Estimates for ideal, clean interfaces

Formula & Method & Remark & Ideal work of separation [J m⁻²] \\
\hline
Pm-3m KHgF3(110) on P-4m2 InGaP2(112) [zincblende (110)] & surrogate r2SCAN+rVV10 & - & 1.6 \\
Ga(010) bonded to RuO₂(101) & surrogate r2SCAN+rVV10 & this method has passed no lab check, and failed one on pairs that react & 2.4 \\
cubic ErAuSn(110) grown on tetragonal SnO₂(110) & surrogate r2SCAN+rVV10 & - & 2.2 \\
monoclinic Ta₂Te₃(201̄) grown on B2 ErMg(111) & surrogate r2SCAN+rVV10 & - & 1.7 \\
Ag(001) bonded to CaWO₄(112) & surrogate r2SCAN+rVV10 & this method failed a lab check: a work of adhesion's change between two substrates & 0.6 \\
orthorhombic LaYO₃(001) grown on tetragonal Ba₂SnO₄(001) & surrogate r2SCAN+rVV10 & - & 0.8 \\
cubic NdSe(100) grown on monoclinic Ga₄GeO₈(001) & surrogate r2SCAN+rVV10 & this method failed a lab check: work of separation & 1.9 \\
β-PbF₂(111) grown on zinc-blende BeTe(111)A & surrogate r2SCAN+rVV10 & - & 1.2 \\
rhombohedral NiS(112̄0) grown on rhombohedral Y₂C(0001) & surrogate r2SCAN+rVV10 & - & 3.4 \\
B2 VTc(110) grown on tetragonal Ti₂N(110) & surrogate r2SCAN+rVV10 & - & 4.2 \\
P6/mmm MgB2(10-11) on Pm-3m NdCd(110) & surrogate r2SCAN+rVV10 & - & 2.1 \\
rock-salt LiF(100) grown on cubic InAs(100) & surrogate r2SCAN+rVV10 & - & 0.3 \\